About these data: all values are estimated by a machine-learned model of the named method and are neither calculated nor measured. Some random noise has been added.

System: N on the S sublattice paired with Ca substituting for Mo at nearest-neighbour distance in MoS$_2$ monolayer; functional: estimated HSE06; binding energy (energy released when two neutral defects form a neutral pair): about 0.99 eV.
We consider the Ag(111)-on-LaGaO$_3$(010) (orthorhombic perovskite type) interface carrying 8.8e14 C atoms per square centimetre (remark: not checked against measurements), for which the estimated r2SCAN interfacial work of separation is about 0.0 J/m^2.
When Sr$_5$Ge$_3$ (relaxed from COD 8101451) on Si(110) with substitutional Sn on the Si site at the interface (remark: an idealized interface) is treated with estimated r2SCAN, the dopant segregation energy (positive if the dopant prefers the semiconductor interior to every interface site) is about -1.3 eV.
For a nitrogen interstitial neighboring a ruthenium interstitial in cubic diamond (C), the Eb for neutral pair from neutral constituents (positive if bound) at the estimated HSE06 level of theory is about 6.3 eV.
Going by estimated HSE06, the trapping energy (energy released when the neutral cluster binds one more neutral interstitial) for the Ta interstitial added to a complex of one vacancy and one B on adjoining lattice sites in Si-I should be 3.9 eV.
The table lists the estimated r2SCAN interface segregation energy (referenced to the dopant inside the semiconductor, negative if the best interface site attracts it) for Sn on a host lattice site at the buried interface of Zr$_{0.7}$La$_{0.3}$O$_{1.85}$-covered Si(001) (remark: an idealized interface; a learned potential made the glass) as about -0.4 eV.
Within estimated HSE06, the association energy for neutral pair from neutral constituents (positive means attraction) for F on As's site next to interstitial Pd in zinc-blende AlAs (F-43m) comes to about 2.2 eV.
[estimated r2SCAN+rVV10] The interfacial work of separation for Ag(111) in contact with Al$_2$O$_3$(0001) (corundum structure) across an interface containing 4.4 atoms/nm² of F (remark: this method failed a lab check: a work of adhesion's change between two substrates) is 1.5 J/m^2.
The estimated HSE06 number for the E_bind (energy cost of separating the pair) for neutral defects of the Pd–F complex (Pd_Zr–F_i) in baddeleyite (zirconia) is 1.36 eV.
The estimated r2SCAN+rVV10 value of the separation energy per unit area (after relaxation, impurity kept on the side that minimizes the energy) for the Ga(010)/AlF$_3$(10$\bar{1}$0) (rhombohedral trifluoride type) stack with B at a dose of 6.7e14 cm^-2 between the layers (remark: this method failed a lab check: a work of adhesion's change between two substrates) is 0.25 J/m^2.
According to estimated r2SCAN, the segregation energy (minimum dopant energy over interface sites minus its energy within the semiconductor) for an extra Na atom between lattice sites placed at the Pt-on-Si(110) interface (remark: an idealized interface) equals -3.0 eV.
The estimated HSE06 data give the binding energy (positive if they attract) (between neutral defects) for C on Ge's site next to Ti on Ge's site in diamond-cubic Ge (Fd-3m) as 1.6 eV.
Within the estimated r2SCAN approximation, the bulk-to-interface transfer energy (dopant energy at the best interface site minus that in the semiconductor) for the Li/Si(001) heterointerface hosting Ta at an interstitial site (remark: an idealized interface) takes the value about -0.7 eV.
The predicted complex binding energy for neutral pair from neutral constituents (positive means attraction) for a silicon monovacancy neighboring a cadmium-on-germanium substitution (VSi–CdGe) in zinc-blende Si0.5Ge0.5 (F-43m, no. 216, alloy in an ordered configuration), using estimated HSE06, is about 2.2 eV.
Estimated r2SCAN+rVV10 | Cr(110)/Y$_2$O$_3$(110) (bixbyite type) with 1.1e15 N atoms per square centimetre between film and substrate (remark: this method failed a lab check: a work of adhesion's change between two substrates) | separation energy per unit area (after relaxation, impurity kept on the side that minimizes the energy) | 1.0 J/m^2
